# Values estimated by a neural network (not calculations)

1. (HfO₂)₀.₇₀₈(Y₂O₃)₀.₁₄₃(Nb₂O₅)₀.₀₉₉(ZrO₂)₀.₀₅ glass: ML-r2SCAN (remark: a learned potential made the glass) static dielectric constant 20
2. amorphous Hf79Si11Zr10 oxynitride with 50% N: ML-r2SCAN (remark: a learned potential made the glass) static dielectric constant 23
3. (Bi₂O₃)₀.₅₄₂(In₂O₃)₀.₁₇₈(Ga₂O₃)₀.₁₅(SiO₂)₀.₁₃₁ glass: ML-r2SCAN (remark: a learned potential made the glass) static dielectric constant 21
4. Si₅₂C₄₈ glass (at.%, ρ = 2.457 g/cm³): ML-r2SCAN (remark: a learned potential made the glass) static dielectric constant 13
5. (SiO₂)₀.₆₇₅(K₂O)₀.₁₇₂(P₂O₅)₀.₁₅₂ glass: ML-r2SCAN (remark: a learned potential made the glass) static dielectric constant 5.2
6. (Nb₂O₅)₀.₄₆₃(Al₂O₃)₀.₁₉(TiO₂)₀.₃₄₇ glass: ML-r2SCAN (remark: a learned potential made the glass) static dielectric constant 20
7. amorphous Ti32Zr26Al24Si18 oxide: ML-r2SCAN (remark: a learned potential made the glass) static dielectric constant 15
8. amorphous In51Sn23Zn21Zr5 oxide: ML-r2SCAN (remark: a learned potential made the glass) static dielectric constant 16
9. amorphous Zn51Sn36Nb13 oxide: ML-r2SCAN (remark: a learned potential made the glass) static dielectric constant 16
10. Ge₃₈Sb₁₄Se₄₈ glass: ML-r2SCAN (remark: a learned potential made the glass) static dielectric constant 22
11. Si₀.₆₄Al₀.₃B₀.₀₆O₀.₈₃₅N₀.₆₅₆ glass: ML-r2SCAN (remark: a learned potential made the glass) static dielectric constant 7.0
12. Ag₂₀Si₈₀ glass (at.%): ML-r2SCAN (remark: a learned potential made the glass) static dielectric constant 19
13. amorphous Y68La32 oxide: ML-r2SCAN (remark: a learned potential made the glass) static dielectric constant 21
14. (SiO₂)₀.₈₃(Al₂O₃)₀.₁₄(P₂O₅)₀.₀₂₉ glass: ML-r2SCAN (remark: a learned potential made the glass) static dielectric constant 4.3
15. amorphous Ta50Zr39W11 oxide: ML-r2SCAN (remark: a learned potential made the glass) static dielectric constant 19
16. (P₂O₅)₀.₄₉₃(SiO₂)₀.₅₀₇ glass: ML-r2SCAN (remark: a learned potential made the glass) static dielectric constant 4.6
17. Sn₁₆As₄₆Sb₃₈ glass: ML-r2SCAN (remark: a learned potential made the glass) static dielectric constant 36
18. (HfO₂)₀.₉₂₅(Y₂O₃)₀.₀₅₉(Al₂O₃)₀.₀₁₆ glass: ML-r2SCAN (remark: a learned potential made the glass) static dielectric constant 19
19. amorphous Y62Ti28Hf10 oxide: ML-r2SCAN (remark: a learned potential made the glass) static dielectric constant 21
20. (Nb₂O₅)₀.₈₉(Ga₂O₃)₀.₁₁ glass: ML-r2SCAN (remark: a learned potential made the glass) static dielectric constant 21
21. (MgO)₀.₇₇(HfO₂)₀.₁₅(WO₃)₀.₀₈ glass: ML-r2SCAN (remark: a learned potential made the glass) static dielectric constant 13
22. (SiO₂)₀.₄₈₁(GeO₂)₀.₄₄₉(Al₂O₃)₀.₀₇ glass: ML-r2SCAN (remark: a learned potential made the glass) static dielectric constant 4.9
23. Ga₄₃Si₇Se₂₁S₂₉ glass: ML-r2SCAN (remark: a learned potential made the glass) static dielectric constant 12
24. 57Ta2O5-27Y2O3-16Lu2O3 glass (mol%): ML-r2SCAN (remark: a learned potential made the glass) static dielectric constant 18